Predictions of a model fitted to DFT for materials that may not exist (not first-principles results)

[ML-r²SCAN] Pd14CdSb [P4/mmm]: plasma frequency = 3.85 eV
[ML-r²SCAN] Ti2MnAl [Fm-3m]: plasma frequency = 2.01 eV
[ML-r²SCAN] Ag4SnBi [F-43m]: plasma frequency = 5.94 eV
[ML-r²SCAN+rVV10] La6SnSe5 [C2/m]: plasma frequency = 3.77 eV
[ML-r²SCAN] MgIn5Pt2 [I4/mmm]: plasma frequency = 6.09 eV
[ML-r²SCAN] ScMnCu4 [F-43m]: plasma frequency = 4.39 eV
[ML-r²SCAN] Sb2Te9Rh4Au2F [Pmm2]: plasma frequency = 2.45 eV
[ML-r²SCAN] TmSb2 [Fd-3m]: plasma frequency = 4.77 eV
[ML-r²SCAN] MgPt3Ga2 [P6/mmm]: plasma frequency = 5.88 eV
[ML-r²SCAN] Y2RhPdGa4 [Amm2]: plasma frequency = 4.30 eV
[ML-r²SCAN] LaMgAl2 [P21/c]: plasma frequency = 2.39 eV
[ML-r²SCAN] TmTa2Fe9 [R-3m]: plasma frequency = 2.85 eV